{"compound": "ScSr₂AgF₈", "space_group": "#40", "method": "ML-r²SCAN+rVV10", "estimated bandgap energy [eV]": 3.60}
{"compound": "Y₂AsSe", "space_group": "#141", "method": "ML-r2SCAN", "estimated bandgap energy [eV]": 0.00}
{"compound": "Ni3Sn2Ge", "space_group": "P-3m1", "method": "ML-r2SCAN", "estimated bandgap energy [eV]": 0.00}
{"compound": "MgAl2SiAs4", "space_group": "I-4", "method": "ML-r²SCAN+rVV10", "estimated bandgap energy [eV]": 1.56}